Formula, Space group, Method, Result
CaZn3Si2, C2/m, ML-DFT-r2SCAN, position of the lowest plasmon resonance 14.2 eV
Ca3IrSn3, C2/m, ML-DFT-r2SCAN, hyperbolic spectral bandwidth Δ(ħω) 0.000 eV
disodium sulfide, Fm-3m, ML-r2SCAN+rVV10, average phonon frequency 176 1/cm
Sb2MnTe4, R-3m, ML-rev-vdW-DF2, ρ_calc 6.39 g cm⁻³
KEuCdO3, Cmcm, ML-r2SCAN+U, hole effective mass along the c axis 4.2 m₀
Ca3Sc2VN6, C2/m, ML-DFT-r2SCAN, R at λ = 633 nm 31.2 %
Al1 In2 Zn8, P4/mmm, ML-DFT-r2SCAN, imaginary part of the interband dielectric function at 5 eV 1.48
As3 Cs2, Fmmm, ML-r2SCAN+rVV10, ν 0.294